Surrogate-model predictions

| Formula | Method | Work of separation [J/m²] |
|---|---|---|
| tetragonal Nb<sub>5</sub>Si<sub>3</sub>(101) covered by hexagonal WC(11-20) | ML-predicted r2SCAN+rVV10 | 5.17 |
| Fm-3m LiBr(100) on R-3m Sr3P2O8(01-12) | ML-predicted r2SCAN+rVV10 | 0.55 |
| hexagonal Zn(0001) covered by trigonal SiTe<sub>2</sub>(0001) | ML-predicted r2SCAN+rVV10 | 0.64 |
| orthorhombic Ti<sub>6</sub>Ge<sub>5</sub>(010) covered by tetragonal YSi<sub>2</sub>(001) | ML-predicted r2SCAN+rVV10 | 2.68 |
| cubic ThRh<sub>3</sub>(100) covered by cubic LuPd(100) | ML-predicted r2SCAN+rVV10 | 4.91 |
| hexagonal Cd(10-10) covered by orthorhombic BaPd(010) | ML-predicted r2SCAN+rVV10 | 1.24 |
| Fd-3m HfW2(111) on P63/mmc Ti3AlC2(0001) | ML-predicted r2SCAN+rVV10 | 5.66 |
| tetragonal YSi<sub>2</sub>(103) covered by orthorhombic CaTi<sub>2</sub>O<sub>4</sub>(001) | ML-predicted r2SCAN+rVV10 | 1.73 |